Within ML-r2SCAN+rVV10, Ba4TeSeS6 [Pc] is found to have a predicted energy gap of 1.47 eV.
A neutral Y vacancy in YPdO3 [Pnma] (Y-rich) was studied in ML-r2SCAN+U, where its ΔEf equals 11.22 eV.
Within ML-r2SCAN+rVV10, an AsH(001) slab [C2/m] is found to have a valence band maximum below the vacuum level of 4.85 eV.
The (100) surface of La2YGaO [P4/mmm] was studied in ML-DFT-r2SCAN, where its surface formation energy equals 0.94 J m-2.
Migration of the Lu vacancy in Lu6Si4O17 [P2/c] (ion charge: 3, path: the easiest) was studied in ML-r2SCAN on a learned potential's paths, where its migration barrier equals 1.77 eV.
amorphous B28Se72 was studied in ML-r2SCAN+rVV10 (remark: a learned potential made the glass), where its Young's modulus equals 16.3 GPa.
CuZn2IrO6 [Pnnm] was studied in ML-DFT-r2SCAN, where its predicted energy gap equals 0.14 eV.
Within ML-DFT-r2SCAN, a largely disordered AlZn gate electrode on a-SiO2 (remark: a learned potential made the glass) is found to have an unrelaxed interfacial separation energy per unit area of 0.73 J m-2.
Within ML-DFT-r2SCAN, a NdDy3Sn9Ge3Pt4(150) slab [Cmmm] is found to have a workfunction of 4.10 eV.
Within an ML model of the study of a defect (r2SCAN+rVV10, against HSE06's band edges, with one trapped carrier's self-interaction removed), a Li dopant on a Sn site in SnK2O2 [P21/c] (remark: further charges may be stable) is found to have a defect formation energy at mid-gap under the most favorable growth conditions of 0.95 eV.
A neutral vacant C site in WY3C4 [Pm-3m] (C-rich conditions) was studied in ML-DFT-r2SCAN, where its ΔEf equals -0.53 eV.
Within ML-r2SCAN+U, Ce2NiO4 [Cmce] (remark: without LO-TO splitting) is found to have a top zone-centre optical mode of 645 cm-1.
Within ML-HSE06 with spin–orbit coupling, Ga0.8125Al0.1875N/Mg0.125Cd0.125Zn0.75O (substrate: Al0.5Ga0.5N(0001)) (remark: this method failed a lab check) is found to have a valence band offset Ev(Al0.1875Ga0.8125N) − Ev(Mg0.125Cd0.125Zn0.75O) of -0.22 eV.
Within ML-r2SCAN+rVV10, amorphous Ge24Si10Se33Te33 (remark: a learned potential made the glass) is found to have a Young's modulus of 18.3 GPa.
amorphous Ti82Fe18 oxide was studied in ML-r2SCAN with HSE06's shift (remark: a learned potential made the glass; this method failed a lab check), where its predicted Tauc gap energy ET equals 3.91 eV.
Within ML-DFT-r2SCAN, a neutral Te vacancy in LaLu2ScTe6 [Cmc21] (Te-rich) is found to have a ΔEf of 3.48 eV.
Within ML-DFT-r2SCAN, TlBr3 [R-3] is found to have a high-frequency dielectric constant ε∞ of 4.80.
a tetragonal MgF2(110)/hexagonal V2AlC(0001) stack, fit 2 was studied in ML-r2SCAN+rVV10 (remark: this method failed a lab check), where its work of separation per unit area equals 1.27 J m-2.
Within ML-DFT-r2SCAN, Sr3Ir2CuAg3 [P-62m] is found to have an E_f of -0.12 eV/atom.
Within ML-r2SCAN+rVV10 with HSE06 band edges, the hexagonal WC(10-11)/hexagonal BaAgSb(0001) contact, fit 2 (remark: this method failed a lab check) is found to have an n-SBH of 0.69 eV.
AgCaPO4 [Pc] was studied in ML-r2SCANh, where its high-frequency dielectric constant ε∞ equals 2.90.
A Cr dopant on a Mg site in TiMg3BaN4 [Cm] was studied in ML-r2SCAN with HSE06 band edges (remark: further charges may be stable), where its (0/−) thermodynamic transition level above the valence band edge equals 2.85 eV.
Within ML-HSE06 with spin–orbit coupling, InAs/Al0.875Ga0.125As0.0625Sb0.9375 (substrate: InP(001)) (remark: this method failed a lab check) is found to have a valence band offset Ev(InAs) − Ev(Al0.875Ga0.125As0.0625Sb0.9375) of -0.33 eV.
Within ML-DFT-HSE06, a Ni dopant on a Li site in dilithium cyanamide (Li2CN2) [I4/mmm] (remark: further charges may be stable) is found to have a (0/−) thermodynamic transition level above the valence band edge of 4.22 eV.